formula; space group; system; method; result
Y2NbPt9; P4/mmm; (111) surface; ML-r²SCAN; E_ads(H) from r2SCAN -0.89 eV
(112)-oriented Rh2TiGa surface; I4/mmm, No. 139; -; an ML model of the study of adsorption in HSE06 (starting from r²SCAN's structures); hydrogen adsorption energy calculated with the HSE06 hybrid functional -0.64 eV
(10-11)-oriented ordered Cs0.5Rb0.5Ti3O6 surface; R-3m, No. 166; -; ML-RPBE; E_ads of CH3 (RPBE) 0.60 eV
(112)-oriented La4Bi2O surface; I4/mmm, No. 139; -; ML-RPBE; nitrogen adsorption energy calculated with the RPBE functional -2.33 eV
(001)-oriented ScPd3Au4 surface; Immm, No. 71; -; ML-r²SCAN; E_ads(H) from r2SCAN -0.21 eV
CuNi40IrTe32; Pm; (001) surface; ML-r²SCAN; E_ads(O) from r2SCAN 1.71 eV
(11-20)-oriented CrBe4Al surface; P63mc, No. 186; -; ML-RPBE; hydrogen adsorption energy calculated with the RPBE functional -0.61 eV
(100)-oriented ordered HgSnSb0.5P1.5 surface; C2, No. 5; -; an ML model of the study of adsorption in HSE06+D4 (starting from r²SCAN+rVV10's structures); E_ads of CO (HSE06+D4) -0.30 eV
(0001)-oriented Li6SbF12 surface; R-3, No. 148; -; an ML model of the study of adsorption in HSE06+D4 (starting from r²SCAN+rVV10's structures); E_ads of CO (HSE06+D4) -0.77 eV
(011)-oriented Ti3Zr2MoB4 surface; Amm2, No. 38; -; ML-RPBE; E_ads of CO (RPBE) -2.77 eV
(100)-oriented FePdSb6 surface; Pn-3, No. 201; -; ML-RPBE; E_ads of CO (RPBE) -0.99 eV
(311)-oriented Er2Pt9In3 surface; C2/c, No. 15; -; ML-RPBE; E_ads of CO (RPBE) -1.65 eV